formula & theory & remark & hole barrier [eV] \\
\hline
Pt3Te4(0001)/ZnWO4(110) Schottky contact & ML-r²SCAN+rVV10 with HSE06 band edges & this method failed a lab check & 3.72 \\
VNi3(001)/BaO(100) Schottky contact & ML-r²SCAN+rVV10 with HSE06 band edges & this method failed a lab check & 3.13 \\
YPt2(110)/AlNbO4(110) Schottky contact & ML-r²SCAN+rVV10 with HSE06 band edges & this method failed a lab check & 4.17 \\
Pnnm CuSe2(010) on Ia-3 Ga2O3(110) & ML-r²SCAN+rVV10 with HSE06 band edges & this method failed a lab check & 2.52 \\
hexagonal Co(0001)/ZrSe3(001) Schottky contact & ML-r²SCAN+rVV10 with HSE06 band edges & this method failed a lab check & 0.89 \\
P63/mmc Hf(10-10) on I41/amd Mg2NF(001) & ML-r²SCAN+rVV10 with HSE06 band edges & this method failed a lab check & 2.83 \\
Nb3Au(110)/La2SiO5(010) Schottky contact & ML-r²SCAN+rVV10 with HSE06 band edges & this method failed a lab check & 4.39 \\
P-6m2 NbN(10-10) on Im-3 CoSb3(110) & ML-r²SCAN+rVV10 with HSE06 band edges & this method failed a lab check & 0.21 \\
CoSn2(101)/CaCN2(01-12) Schottky contact & ML-r²SCAN+rVV10 with HSE06 band edges & this method failed a lab check & 2.14 \\
NbB(010)/Bi2Te3(0001) Schottky contact & ML-r²SCAN+rVV10 with HSE06 band edges & this method failed a lab check & 0.84 \\
Nb(110)/CdP2(010) Schottky contact & ML-r²SCAN+rVV10 with HSE06 band edges & this method failed a lab check & 1.04 \\
P63/mmc Mg(0001) on P-3m1 MgI2(0001) & ML-r²SCAN+rVV10 with HSE06 band edges & this method failed a lab check & 2.94 \\
IrSi(011)/HfS3(001) Schottky contact & ML-r²SCAN+rVV10 with HSE06 band edges & this method failed a lab check & 1.71 \\
FeNi3(100)/GeSe(100) Schottky contact & ML-r²SCAN+rVV10 with HSE06 band edges & this method failed a lab check & 0.97 \\
Fm-3m NiSi2(111) on Fm-3m Li2O(111) & ML-r²SCAN+rVV10 with HSE06 band edges & this method failed a lab check & 3.32 \\
MoC(10-10)/NaN3(11-20) Schottky contact, fit 2 & ML-r²SCAN+rVV10 with HSE06 band edges & this method failed a lab check & 2.24 \\